Estimates for ideal, clean interfaces

Pm-3m ErMg(111) on I4/mcm CoSn2(110) | estimated r2SCAN+rVV10 | work of interfacial separation: 3.17 J/m2
La(001)/litharge-structured SnO(001) interface | estimated r2SCAN+rVV10 (remark: this method failed a lab check: a work of adhesion's change between two substrates) | work of separation (WoS): 0.93 J/m2